Surrogate-model predictions

hexagonal NbN (10$\bar{1}$2)/ScAs (100) junction by ML-estimated r2SCAN+rVV10 -> work of separation 2.44 J/m²